Estimated by a model fitted to DFT

Task: estimate the estimated HSE result for a pair made of N on the O site and the vanadium interstitial in monoclinic HfO₂ [P2₁/c, No. 14].
Answer: binding energy (N_{O}′ + vanadiumᵢ•• -> (N_{O}-vanadiumᵢ)•, positive = bound) 1.05 eV

Q: What does ML-estimated HSE06 give for Br at a N site beside As on the N site in wurtzite GaN?
A: The binding energy (positive if they attract) (As_N(0) + Br_N(0) → As_N–Br_N(0)) is 0.17 eV.

Task: estimate the surrogate HSE06 result for Zn on Si's site next to interstitial vanadium (V, which isn't a vacancy) in α-quartz SiO2 [P3221].
Answer: E_b for Zn_{Si}[0] + vanadium_{i}[+2] → (Zn_{Si}-vanadium_{i})[+2] (> 0 is attractive) 2.59 eV

Task: estimate the ML-HSE06 result for K substituting for Ga next to Zn in place of one Ga atom in β-Ga2O3.
Answer: pair binding energy for a Fermi level at the conduction band's bottom -0.69 eV

Task: estimate the estimated HSE06 result for a nearest-neighbor pair of an extra, interstitial Li atom and Sb in place of one Zr atom in baddeleyite (ZrO2).
Answer: binding energy associated with Sb_Zr(+1) + Li_i(+1) → Sb_Zr–Li_i(+2) -0.02 eV